Neural-network predictions for materials that may not exist (not first-principles results):

- Si₀.₈₈Al₀.₁₂OxNy glass (N/(N+O) = 0.34): ML-r2SCAN+rVV10 (remark: a learned potential made the glass) elastic modulus 132 GPa
- Ag₅Sb₂₄Se₂₈Te₄₃ glass: ML-r2SCAN+rVV10 (remark: a learned potential made the glass) elastic modulus 21.7 GPa
- In₀.₉₂Sc₀.₀₈O₁.₅ glass: ML-r2SCAN+rVV10 (remark: a learned potential made the glass) elastic modulus 111 GPa
- Zr₀.₇₇B₀.₂₃OxNy glass (N/(N+O) = 0.41): ML-r2SCAN+rVV10 (remark: a learned potential made the glass) elastic modulus 138 GPa
- B₀.₇₇Si₀.₁₂Ba₀.₁₁O₁.₅₀₅ glass: ML-r2SCAN+rVV10 (remark: a learned potential made the glass) elastic modulus 38.2 GPa
- Ge₈Sb₅₁Te₄₁ glass: ML-r2SCAN+rVV10 (remark: a learned potential made the glass) elastic modulus 24.8 GPa
- amorphous B53Ti47 oxide: ML-r2SCAN+rVV10 (remark: a learned potential made the glass) elastic modulus 72 GPa
- amorphous Sb11Ta58Se31: ML-r2SCAN+rVV10 (remark: a learned potential made the glass) elastic modulus 84 GPa
- Ga₀.₇₅N₀.₂₅ glass: ML-r²SCAN (remark: a learned potential made the glass; the modulus is about 15% above a fully relaxed glass's) elastic modulus 93 GPa
- ZnO-SiO₂-In₂O₃ glass (25.7 mol% SiO₂ and 11.7 mol% In₂O₃, balance ZnO): ML-r2SCAN+rVV10 (remark: a learned potential made the glass) elastic modulus 90 GPa
- Al₂O₃-SnO₂-Ga₂O₃ glass (44.3 mol% Al₂O₃ and 8.4 mol% Ga₂O₃, balance SnO₂): ML-r2SCAN+rVV10 (remark: a learned potential made the glass) elastic modulus 151 GPa
- HfO₂-SiO₂-ZnO glass (26 mol% SiO₂ and 22 mol% ZnO, balance HfO₂): ML-r2SCAN+rVV10 (remark: a learned potential made the glass) elastic modulus 114 GPa
- HfO₂-MgO-Y₂O₃ glass (24.9 mol% MgO and 3.6 mol% Y₂O₃, balance HfO₂): ML-r2SCAN+rVV10 (remark: a learned potential made the glass) elastic modulus 144 GPa
- amorphous Y61Ni27Si12: ML-r²SCAN (remark: a learned potential made the glass; the modulus is about 15% above a fully relaxed glass's) elastic modulus 52.5 GPa
- amorphous Hf57Mg26Si17 oxynitride with 50% N: ML-r2SCAN+rVV10 (remark: a learned potential made the glass) elastic modulus 153 GPa
- Y₀.₈₉W₀.₁₁OxNy glass (N/(N+O) = 0.12): ML-r2SCAN+rVV10 (remark: a learned potential made the glass) elastic modulus 106 GPa
- Fe₈₄Hf₇P₉ glass: ML-r²SCAN (remark: a learned potential made the glass; the modulus is about 15% above a fully relaxed glass's) elastic modulus 141 GPa
- B₂₁Se₆₇Te₁₂ glass: ML-r2SCAN+rVV10 (remark: a learned potential made the glass) elastic modulus 15.9 GPa
- Si₀.₇₁Mg₀.₂₉OxNy glass (N/(N+O) = 0.27): ML-r2SCAN+rVV10 (remark: a learned potential made the glass) elastic modulus 120 GPa
- Ba₃₁Ge₂₅Se₄₁Si₃ glass: ML-r2SCAN+rVV10 (remark: a learned potential made the glass) elastic modulus 28.4 GPa
- Ga₂₁Ge₃₅S₂₇Te₁₇ glass: ML-r2SCAN+rVV10 (remark: a learned potential made the glass) elastic modulus 45.5 GPa
- ZrO₂-B₂O₃-P₂O₅ glass (16.9 mol% B₂O₃ and 13 mol% P₂O₅, balance ZrO₂): ML-r2SCAN+rVV10 (remark: a learned potential made the glass) elastic modulus 88 GPa
- amorphous Ge19As4Te50Se27: ML-r2SCAN+rVV10 (remark: a learned potential made the glass) elastic modulus 17.4 GPa
- B₂O₃-P₂O₅-ZrO₂ glass (37.6 mol% B₂O₃ and 22.4 mol% P₂O₅, balance ZrO₂): ML-r2SCAN+rVV10 (remark: a learned potential made the glass) elastic modulus 58 GPa
- Ba₁₄S₂₅Se₆₁ glass: ML-r2SCAN+rVV10 (remark: a learned potential made the glass) elastic modulus 15.9 GPa
- Ba₀.₈₇Ge₀.₁₃O₁.₁₃ glass: ML-r2SCAN+rVV10 (remark: a learned potential made the glass) elastic modulus 39.2 GPa
- amorphous Al83B9Ge8 oxide: ML-r2SCAN+rVV10 (remark: a learned potential made the glass) elastic modulus 150 GPa
- Ge₂₆Sb₂₇Se₄₇ glass: ML-r2SCAN+rVV10 (remark: a learned potential made the glass) elastic modulus 25.3 GPa
- amorphous Mg74H26 at 2.163 g/cm³: ML-r2SCAN+rVV10 (remark: a learned potential made the glass) elastic modulus 54 GPa
- amorphous Ca44B43Si13 oxide: ML-r2SCAN+rVV10 (remark: a learned potential made the glass) elastic modulus 64 GPa
- Al₂O₃/Nb₂O₅-doped SiO₂ glass (11.4 mol% Al₂O₃ and 9 mol% Nb₂O₅): ML-r2SCAN+rVV10 (remark: a learned potential made the glass) elastic modulus 66 GPa
- La₀.₁S₀.₉ glass: ML-r2SCAN+rVV10 (remark: a learned potential made the glass) elastic modulus 14.1 GPa